Surrogate-model predictions for possibly hypothetical materials (not calculations).

Crystal & Theory & Remark & Result \\
\hline
amorphous Ge30Sb6Se64 & ML-r2SCAN with HSE06's shift & a learned potential made the glass; this method failed a lab check & predicted Tauc gap 1.5 eV \\
β-(In$_{0.25}$Ga$_{0.75}$)$_{2}$O$_{3}$/β-(Al$_{0.25}$Ga$_{0.75}$)$_{2}$O$_{3}$ heterojunction on β-In$_{0.25}$Ga$_{1.75}$O$_{3}$($\bar{2}$01) & an ML model of a dielectric-dependent hybrid + spin-orbit coupling & this method failed a lab check & hole barrier from the first layer into the second 0.2 eV \\
AuNi gate on SiO$_{2}$ & ML-DFT (r2SCAN) & a learned potential made the glass & unrelaxed work of separation 0.1 J/m² \\
bilayer Co(OH)2 & ML-r2SCAN+rVV10 & this method failed a lab check & work of separation 0.62 J/m² \\